# ML estimates for materials that may not exist

When HgIn4I5 [P4/m, tetragonal] is calculated with ML-r2SCAN+rVV10, the energy of formation is -0.4 eV/atom. When the (001) facet of BeY2S4 [Pnma, orthorhombic] (from the bulk band edges) is calculated with ML-r2SCAN, the ionization energy is 6.4 eV. We ran ML-r2SCAN, quasi-harmonic to first order on Ni2PdSb [Pmmn, orthorhombic] and found that its mean linear thermal expansion at 300 K by r2SCAN is 15 10⁻⁶/K. When the (10-11) surface of Ti4AlPN2 [P-6m2] is calculated with ML-r2SCAN+rVV10, the surface energy is 2.2 J/m2. When GdNi4As2 [P42/mnm] is calculated with ML-r2SCAN, the energy of formation is -0.6 eV/atom. We ran an ML model of the study of adsorption in HSE06 (starting from r2SCAN's structures) on the (30-1) surface of Sc4RuSb [P21/m] and found that its adsorption energy of H by HSE06 is -1.2 eV. When the (111) facet of TaW2Mo [Pmma, orthorhombic] is calculated with ML-r2SCAN, the surface energy is 3.5 J/m2. We ran ML-RPBE on the (010) facet of YAu3 [Pmmn, orthorhombic] and found that its adsorption energy of H by RPBE is 0.1 eV. We ran ML-HSE06 on Ba2CaWO6 [Fm-3m] and found that its electronic permittivity is 4.0. We ran ML-r2SCAN with HSE06's shift on amorphous Sb22Te62Se16 (remark: a learned potential made the glass; this method failed a lab check) and found that its estimated Tauc gap is 0.6 eV. When the BaNbO3(100)/CsN3(110) contact is calculated with ML-r2SCAN+rVV10 with HSE06 band edges (remark: this method failed a lab check), the electron barrier is 1.1 eV. We ran ML-r2SCAN on an IrSi3/HfO2 gate stack (remark: a learned potential made the glass) and found that its unrelaxed work of separation is 2.2 J/m². We ran ML-r2SCAN+rVV10 on BaCaMgSb2 [Cmc21, orthorhombic] (remark: without LO-TO splitting) and found that its top optical phonon is 269 cm-1. When Mn3FePt4Rh8O24 [R-3m, rhombohedral] is calculated with ML-r2SCAN+U, the hole mass is 4 m_e. When Sr2CaGa3Sn4 [P-4m2, tetragonal] is calculated with ML-r2SCAN, the estimated band gap is 0.0 eV. When amorphous Al67Ba17La16 oxynitride with 32% N is calculated with ML-r2SCAN (remark: a learned potential made the glass), the static dielectric constant is 13.